amorphous SiO2/HfO2 with an oxide layer of 75% In and 25% Ga
functional: ML-DFT-r2SCAN
remark: a learned potential made the glass; this method failed a lab check; the HfO2 is largely crystalline
change in threshold voltage: -0.109 V

ZnCoSnO4 [Imma]
functional: ML-r2SCAN+U
effective mass of holes: 3.4 m₀